1. NaAg$_8$Al$_4$ in I4/mmm, neutral Ag vacancy, Ag-rich growth conditions: ML-r²SCAN defect formation energy 0.7 eV
2. Zr$_5$Pb$_4$ in P6$_3$/mcm: ML-r²SCAN energy of formation -0.4 eV/atom